Estimates from a network trained on simulations for real and hypothetical materials:

We ran ML-r2SCAN on Gd4Cu3Au9O12 (space group #17) and found that its maximum phonon wavenumber is 682 cm-1.